Machine-learning estimates, not calculations

surrogate r²SCAN+rVV10 run on cubic Fe4N(100)/cubic ScS(100) interface finished: work per unit area to separate the interface into two free surfaces = 2.35 J/m²
surrogate r²SCAN+rVV10 run on Fm-3m Pt(100) on Fm-3m Al(111) finished: work per unit area to separate the interface into two free surfaces = 5.31 J/m²
surrogate r²SCAN+rVV10 run on hexagonal YCu5(10-10)/cubic MgSe(100) interface (remark: this method failed a lab check: work of separation) finished: work per unit area to separate the interface into two free surfaces = 1.21 J/m²
surrogate r²SCAN+rVV10 run on B2 HoMg(110)/rhombohedral Y2C(0001) interface finished: work per unit area to separate the interface into two free surfaces = 1.84 J/m²